Machine-learning estimates, not calculations

1. tetragonal CuMnAs (001)/cubic LaS (100): ML-r2SCAN+rVV10 work of interfacial separation 1.67 J/m^2
2. Pm-3m HoTl(111) on Fm-3m Ag(111): ML-r2SCAN+rVV10 work of interfacial separation 1.82 J/m^2
3. tetragonal NbPd3 (112)/cubic YZn (110): ML-r2SCAN+rVV10 work of interfacial separation 3.4 J/m^2
4. hexagonal Tc (10-10)/fcc Pt (100): ML-r2SCAN+rVV10 work of interfacial separation 5.53 J/m^2
5. perovskite YScO3 (001)/cubic Ba2MgWO6 (110): ML-r2SCAN+rVV10 work of interfacial separation 1.72 J/m^2
6. bcc W (111)/rhombohedral NiS (11-20): ML-r2SCAN+rVV10 work of interfacial separation 3.84 J/m^2
7. Pm-3m YZn(100) on P-3m1 Pr2O2S(01-11): ML-r2SCAN+rVV10 (remark: this method failed a lab check: work of separation) work of interfacial separation 1.36 J/m^2
8. fluorite-type PtIn2 (111)/orthorhombic BaSiO3 (001): ML-r2SCAN+rVV10 (remark: this method failed a lab check: work of separation) work of interfacial separation 0.58 J/m^2
9. tetragonal CuAu (001)/trirutile MgSb2O6 (100): ML-r2SCAN+rVV10 (remark: this method failed a lab check: work of separation) work of interfacial separation 1.9 J/m^2
10. cubic TiN (100)/spinel MgIn2S4 (100): ML-r2SCAN+rVV10 (remark: this method failed a lab check: work of separation) work of interfacial separation 0.84 J/m^2
11. AlB2-type YSi2 (10-11)/rhombohedral Bi4Se3 (0001): ML-r2SCAN+rVV10 work of interfacial separation 0.6 J/m^2
12. SiO2 (001) [P4_32_12]/cubic Cs2TeBr6 (100): ML-r2SCAN+rVV10 work of interfacial separation 0.89 J/m^2
13. Pnma SrZnO2(001) on F-43m GaAs(100): ML-r2SCAN+rVV10 work of interfacial separation 1.26 J/m^2
14. tetragonal Sr2Nb5O9 (001)/fcc Pt (111): ML-r2SCAN+rVV10 work of interfacial separation 2.48 J/m^2
15. orthorhombic PtGe2 (110)/cubic CdS (110): ML-r2SCAN+rVV10 (remark: this method failed a lab check: work of separation) work of interfacial separation 0.69 J/m^2
16. hexagonal NbAu2 (11-20)/cubic YSe (100): ML-r2SCAN+rVV10 work of interfacial separation 2.06 J/m^2
17. Cmcm CaTi2O4(001) on Pm-3m YAg(110): ML-r2SCAN+rVV10 work of interfacial separation 1.87 J/m^2
18. Y (0001) on top of rutile-structured SiO2 (110): ML-r2SCAN+rVV10 (remark: this method failed a lab check: a work of adhesion's change between two substrates) work of separation (WoS) 2.08 J/m^2
19. cubic Ir (110)/trigonal ZrSe2 (0001): ML-r2SCAN+rVV10 (remark: this method failed a lab check: work of separation) work of interfacial separation 1.64 J/m^2
20. P4/nmm ZrSiS(001) on I41/amd BaCu2O2(001): ML-r2SCAN+rVV10 (remark: this method failed a lab check: work of separation) work of interfacial separation 0.85 J/m^2
21. cubic Nb3Pt (110)/CsCl-type PrHg (110): ML-r2SCAN+rVV10 work of interfacial separation 3.01 J/m^2
22. orthorhombic Zn2SnO4 (001) [spinel (100)]/cubic GaSb (100): ML-r2SCAN+rVV10 work of interfacial separation 1.51 J/m^2
23. P63/mmc Cd(0001) on I41/amd ScPO4(100): ML-r2SCAN+rVV10 (remark: this method failed a lab check: work of separation) work of interfacial separation 0.47 J/m^2
24. marcasite-type CuSe2 (010)/hexagonal K3As (10-10): ML-r2SCAN+rVV10 (remark: this method failed a lab check: work of separation) work of interfacial separation 0.64 J/m^2